InxGa1−xP (x = 0.125)/In0.9375Ga0.0625As0.3125P0.6875 on In0.875Ga0.125As(001) by ML-HSE06 with spin–orbit coupling (remark: this method failed a lab check) → electron barrier from the first layer into the second -0.14 eV
InxGa1−xAs (x = 0.9375)/In0.5Ga0.5As0.4375Sb0.5625 on InAs0.6875Sb0.3125(001) by ML-HSE06 with spin–orbit coupling (remark: this method failed a lab check) → electron barrier from the first layer into the second 0.38 eV
Hg0.125Zn0.875Te/AlAs0.25Sb0.75 on InP(001) by ML-HSE06 with spin–orbit coupling (remark: this method failed a lab check) → electron barrier from the first layer into the second -0.24 eV
Si1−xSnx (x = 0.09375)/Si1−xGex (x = 0.9375) on Si0.25Ge0.75(001) by ML-HSE06 with spin–orbit coupling (remark: this method failed a lab check) → electron barrier from the first layer into the second 0.53 eV
InxAl1−xP (x = 0.875)/Ge on Ge(001) by ML-HSE06 with spin–orbit coupling (remark: this method failed a lab check) → electron barrier from the first layer into the second -0.07 eV
AlAs1−xSbx (x = 0.375)/GaAs1−xPx (x = 0.125) on GaAs(001) by ML-HSE06 with spin–orbit coupling (remark: this method failed a lab check) → electron barrier from the first layer into the second 0.04 eV
Al0.6875Ga0.3125As0.375P0.625/AlxGa1−xAs (x = 0.6875) on In0.1875Ga0.8125As(110) by ML-HSE06 with spin–orbit coupling (remark: this method failed a lab check) → electron barrier from the first layer into the second 0.26 eV
InAs1−xPx (x = 0.1875)/MgS0.0625Se0.5625Te0.375 on GaSb(001) by ML-HSE06 with spin–orbit coupling (remark: this method failed a lab check) → electron barrier from the first layer into the second 1.41 eV
Si/HgxMg1−xS (x = 0.1875) on Ge(001) by ML-HSE06 with spin–orbit coupling (remark: this method failed a lab check) → electron barrier from the first layer into the second 0.42 eV
In0.25Ga0.75As/In0.3125Al0.6875As0.375P0.625 on GaAs(110) by ML-HSE06 with spin–orbit coupling (remark: this method failed a lab check) → electron barrier from the first layer into the second 0.29 eV
Si0.125Ge0.875/Al0.9375Ga0.0625P on GaAs(110) by ML-HSE06 with spin–orbit coupling (remark: this method failed a lab check) → electron barrier from the first layer into the second -0.23 eV
ZnxCd1−xSe (x = 0.4375)/In0.4375Ga0.5625As0.8125Sb0.1875 on InP(001) by ML-HSE06 with spin–orbit coupling (remark: this method failed a lab check) → electron barrier from the first layer into the second -0.15 eV